Approximate values: calculated results with some random noise added.

Within the approximate DFT-HSE06 approximation, the transition level ε(−/2−) measured down from the CBM for an aluminum–oxygen divacancy (V_Al–V_O) in rhombohedral perovskite lanthanum aluminate takes the value 0.92 eV.
For the transition level ε(0/−) measured down from the CBM of La on Zr's site next to a vacancy of O in monoclinic ZrO2 (P21/c), approximate DFT-HSE06 yields about 1.19 eV.
The approximate DFT-HSE06 data give the transition level ε(−/2−) measured down from the CBM for a silicon vacancy (V_Si) in β-silicon nitride (No. 176) (remark: v_Si can rearrange into a lower defect) as 3.8 eV.
[approximate DFT-HSE06] The transition level ε(2−/3−) measured down from the CBM for a carbon–silicon defect pair (C_Al–Si_Al) in corundum (alumina) (remark: C_Al–Si_Al(-2) has rearranged away from the named sites; the host may rearrange around C_Al–Si_Al(-2); C_Al–Si_Al(-3) has rearranged away from the named sites; the host may rearrange around C_Al–Si_Al(-3)) is about 2.40 eV.
Approximate DFT-HSE06 predicts the transition level ε(0/−) measured down from the CBM for Mg on In's site in bixbyite In2O3 (Ia-3) to be 1.94 eV.
With the approximate DFT-HSE06 functional, the transition level ε(+/−) measured down from the CBM for a carbon–hydrogen defect pair (C_O–H_i) in monoclinic zirconia (No. 14) works out to 2.58 eV.
With approximate DFT-HSE06, the transition level ε(3+/2+) measured down from the CBM for an arsenic–sulfur defect pair (As_Si–S_C) in 4H-silicon carbide is 1.47 eV.
If you need the transition level ε(+/0) measured down from the CBM for C on N's site next to Hf on Al's site in wurtzite AlN (P63mc), approximate DFT-HSE06 gives 4.3 eV.
[approximate DFT-HSE06] The transition level ε(+/0) measured down from the CBM for Au on Si's site next to Te on Si's site in diamond cubic Si (Fd-3m) is 0.16 eV.
Result for a fluorine–vacancy defect pair (F_O–V_O) in tetragonal germanium dioxide, approximate DFT-HSE06 level, transition level ε(3+/+) measured down from the CBM: about 1.2 eV.
Here the transition level ε(2+/0) measured down from the CBM for a zinc–vacancy defect pair (Zn_Ga–V_N) in wurtzite gallium nitride (No. 186) is given by approximate DFT-HSE06 as 2.4 eV.
